Task: estimate the ML-r2SCAN meta-GGA result for Ca₂YBiO₆ [R3] (T = 300 K).
Answer: κL 7.4 W/m·K

Task: estimate the ML-r2SCAN meta-GGA result for Ag₂GaAlS₄ [I4̄].
Answer: c-axis hole effective mass 1.35 m_0

Task: estimate the ML-r²SCAN+rVV10 result for N₈H₁₄S₄ [Pmn2₁].
Answer: valence-band separation Ev1 − Ev2 0.001 eV

Task: estimate the ML-DD-r²SCANH result for CaNb4O11 [C2/m].
Answer: offset of the lowest direct gap above the band gap computed with DD-r²SCANH 0.236 eV

Task: estimate the ML-r²SCAN+rVV10 result for the cubic ZnSe₂(100)/rhombohedral CuInO₂(011̄2) interface, fit 2.
Answer: minimum interfacial distance 2.25 Å

Q: What does ML-r2SCAN meta-GGA give for BaLa2Fe2O7 [P42/mnm] (at 300 K)?
A: The constant-volume volumetric heat capacity ρc_v is 2.54 MJ/(m³ K).

Task: estimate the ML-r2SCAN meta-GGA result for Mg6Pd5Pt [Cmmm].
Answer: imaginary part of the interband dielectric function at 3 eV 7.26

Q: What does ML-r2SCAN meta-GGA give for TaSiO [P4/nmm]?
A: The cohesive energy with SOC is 6.38 eV atom⁻¹.

Task: estimate the ML-r2SCAN meta-GGA result for La₃B₄ [Immm].
Answer: elastic modulus c12 20 GPa

Q: What does ML-r²SCAN+rVV10 shifted to the HSE06 gap give for C8H7N3 [P21/c]?
A: The predicted blueshift of the absorption onset from the bandgap is 0.068 eV.

Task: estimate the ML-r2SCAN meta-GGA result for Ag₃GaSiO₅ [P3̄m1].
Answer: valence-band separation Ev1 − Ev2 0.005 eV

Task: estimate the ML-r²SCAN with HSE06's shift result for amorphous In56Zn21Ga12Ge11 oxide (remark: a learned potential made the glass; this method failed a lab check).
Answer: refractive index at 633 nm 2.054